| formula | symmetry | functional | remark | result |
|---|---|---|---|---|
| IrW3(114) surface | Immm | ML-r²SCAN | - | vacuum work function 4.74 eV |
| Mg2CdTeSe2 | Cmc21 | ML-r²SCAN+rVV10 | - | bulk elastic modulus 47.3 GPa |
| junction between In0.6875Ga0.3125As0.25P0.75 and In0.5625Al0.4375As on InP(110) | - | ML-HSE06 + spin-orbit coupling | this method failed a lab check | valence band step from the second layer to the first layer -0.05 eV |
| RbBa2Fe4Si2N3 | Cmcm | ML-r²SCAN | - | shear elastic modulus 29.6 GPa |
| C8H16HgN6S2 | C2/c | ML-r²SCAN+rVV10 | - | shear elastic modulus 5.2 GPa |
| 1L-GaTe in contact with Sb(0001) | - | ML-r²SCAN+rVV10 with HSE06 band edges | this method failed a lab check | electron Schottky barrier 0.53 eV |
| Pm-3m SrMg(100) covered by P41212 SiO2(100) | - | ML-r²SCAN+rVV10 | this method failed a lab check | work of separation 3.10 J m⁻² |
| PaMoO5 | C2/c | ML-r²SCAN | - | shear elastic modulus 69 GPa |